Predictions of a model fitted to DFT for known or invented materials (not calculations):

a-Pr2O3 deposited on GaN by ML-r2SCAN with hybrid band edges (remark: a learned potential made the glass; this method failed a lab check; 4f levels left out) => CBO (Pr2O3 relative to GaN) 1.36 eV
amorphous Ga82Y18 oxide by ML-r2SCAN+rVV10 (remark: a learned potential made the glass) => Young's modulus of elasticity 113 GPa
film of Ti(0001) on RuB2(210) by ML-r2SCAN+rVV10 (remark: this method failed a lab check) => interface separation energy 5.18 J m-2
a-SiO2 covered by MnPt by ML-r2SCAN (remark: a learned potential made the glass) => work per unit area to separate the interface without relaxation 0.81 J m-2
Sc2NiI in P63/mmc, no. 194 by ML-PBEsol => estimated VBM–CBM gap 0.00 eV
film of W(110) on AlF3(01−12) by ML-r2SCAN+rVV10 with HSE06 band edges => Ec − EF at the interface 2.74 eV
CsTmO2 in R-3m, no. 166, oxygen-site vacancy by ML-HSE06 (remark: further charges may be stable; 4f levels left out) => charge-state transition level (+/0) referenced to the VBM 4.09 eV
Co2TcRu in Fm-3m, (221) surface by ML-r2SCAN => work function φ 4.62 eV